Surrogate-model predictions for known or invented materials (not first-principles results)

Q: What does ML-r²SCAN+rVV10 give for glassy Si0.69C0.17H0.1O0.04 (density 2.374 g/cm³) (remark: a learned potential made the glass)?
A: The E-modulus is 129 GPa.

Q: What does ML-r2SCAN meta-GGA give for amorphous Nb57B43 (remark: a learned potential made the glass; the modulus is about 15% above a fully relaxed glass's)?
A: The E-modulus is 234 GPa.

Q: What does ML-r²SCAN+rVV10 give for glassy Al0.55Na0.45O1.05 (remark: a learned potential made the glass)?
A: The E-modulus is 77 GPa.

Task: estimate the ML-r²SCAN+rVV10 result for glassy Ge0.41As0.26Sb0.18Nb0.15 (remark: a learned potential made the glass).
Answer: E-modulus 62 GPa

Q: What does ML-r2SCAN meta-GGA give for melt-quenched amorphous Mo0.43Co0.31P0.15Si0.11 (remark: a learned potential made the glass; the modulus is about 15% above a fully relaxed glass's)?
A: The E-modulus is 195 GPa.

Task: estimate the ML-r²SCAN+rVV10 result for glassy zirconium silicon oxynitride (Zr0.73Si0.27O1.714N0.19) (remark: a learned potential made the glass).
Answer: E-modulus 123 GPa

Q: What does ML-r²SCAN+rVV10 give for amorphous La<sub>12.5</sub>Hf<sub>10.2</sub>In<sub>8</sub>Al<sub>7.2</sub>O<sub>62</sub> (remark: a learned potential made the glass)?
A: The E-modulus is 105 GPa.

Task: estimate the ML-r²SCAN+rVV10 result for glassy TiHfOx (Ti:Hf = 89:11) (remark: a learned potential made the glass).
Answer: E-modulus 128 GPa

Task: estimate the ML-r²SCAN+rVV10 result for glassy Te0.54As0.37Si0.09 (remark: a learned potential made the glass).
Answer: E-modulus 19.2 GPa

Task: estimate the ML-r²SCAN+rVV10 result for glassy Se0.52Ge0.29Ga0.19 (remark: a learned potential made the glass).
Answer: E-modulus 32.9 GPa

Q: What does ML-r²SCAN+rVV10 give for amorphous Si40B33P22Ge5 oxide (remark: a learned potential made the glass)?
A: The E-modulus is 48.0 GPa.

Task: estimate the ML-r²SCAN+rVV10 result for glassy La0.76Ta0.16Hf0.08Ox (remark: a learned potential made the glass).
Answer: E-modulus 86 GPa

Task: estimate the ML-r²SCAN+rVV10 result for glassy Sn0.44Te0.4Sb0.16 (remark: a learned potential made the glass).
Answer: E-modulus 28.2 GPa

Task: estimate the ML-r²SCAN+rVV10 result for glassy La0.63N0.14Ti0.13B0.1 (density 2.537 g/cm³) (remark: a learned potential made the glass).
Answer: E-modulus 54 GPa

Q: What does ML-r²SCAN+rVV10 give for glassy silicon lanthanum boron oxynitride (Si0.6La0.24B0.16O1.243N0.371) (remark: a learned potential made the glass)?
A: The E-modulus is 83 GPa.

Q: What does ML-r²SCAN+rVV10 give for amorphous Si79Ta16Al5 oxide (remark: a learned potential made the glass)?
A: The E-modulus is 66 GPa.

Q: What does ML-r²SCAN+rVV10 give for glassy H0.59Mo0.41 (density 1.839 g/cm³) (remark: a learned potential made the glass)?
A: The E-modulus is 138 GPa.

Task: estimate the ML-r2SCAN meta-GGA result for melt-quenched amorphous Fe0.87Ta0.07P0.06 (remark: a learned potential made the glass; the modulus is about 15% above a fully relaxed glass's).
Answer: E-modulus 148 GPa

Task: estimate the ML-r²SCAN+rVV10 result for glassy Si0.65B0.15K0.13Ti0.07O1.73 (remark: a learned potential made the glass).
Answer: E-modulus 44.2 GPa

Task: estimate the ML-r2SCAN meta-GGA result for melt-quenched amorphous Zr0.35W0.33Mo0.19Ca0.13 (remark: a learned potential made the glass; the modulus is about 15% above a fully relaxed glass's).
Answer: E-modulus 76 GPa

Task: estimate the ML-r²SCAN+rVV10 result for glassy silicon yttrium oxynitride (Si0.74Y0.26O1.707N0.109) (remark: a learned potential made the glass).
Answer: E-modulus 84 GPa

Task: estimate the ML-r²SCAN+rVV10 result for glassy Te0.42Sb0.37Bi0.21 (remark: a learned potential made the glass).
Answer: E-modulus 24.3 GPa

Q: What does ML-r²SCAN+rVV10 give for amorphous Al85Ni11Si4 oxide (remark: a learned potential made the glass)?
A: The E-modulus is 155 GPa.

Task: estimate the ML-r2SCAN meta-GGA result for amorphous Fe43Co21Nb23Ta13 (remark: a learned potential made the glass; the modulus is about 15% above a fully relaxed glass's).
Answer: E-modulus 142 GPa

Task: estimate the ML-r²SCAN+rVV10 result for glassy Mg0.4B0.31Al0.22Na0.07O1.23 (remark: a learned potential made the glass).
Answer: E-modulus 91 GPa

Q: What does ML-r²SCAN+rVV10 give for glassy Ta0.57Hf0.29Al0.14O2.21 (remark: a learned potential made the glass)?
A: The E-modulus is 109 GPa.

Q: What does ML-r²SCAN+rVV10 give for amorphous Sb80Mg20 oxide (remark: a learned potential made the glass)?
A: The E-modulus is 91 GPa.

Task: estimate the ML-r²SCAN+rVV10 result for glassy silicon-carbon-nitrogen (55 at.% Si, 6 at.% C and 39 at.% N, density 2.334 g/cm³) (remark: a learned potential made the glass).
Answer: E-modulus 150 GPa

Q: What does ML-r²SCAN+rVV10 give for glassy Al0.66Ge0.34O1.67 (remark: a learned potential made the glass)?
A: The E-modulus is 129 GPa.

Task: estimate the ML-r²SCAN+rVV10 result for glassy Zr0.36Nb0.26Ti0.19Y0.19O2.04 (remark: a learned potential made the glass).
Answer: E-modulus 116 GPa

Q: What does ML-r²SCAN+rVV10 give for glassy Zn0.39Hf0.31Zr0.16In0.14O1.54 (remark: a learned potential made the glass)?
A: The E-modulus is 118 GPa.

Task: estimate the ML-r2SCAN meta-GGA result for amorphous Co63Ti37 (remark: a learned potential made the glass; the modulus is about 15% above a fully relaxed glass's).
Answer: E-modulus 137 GPa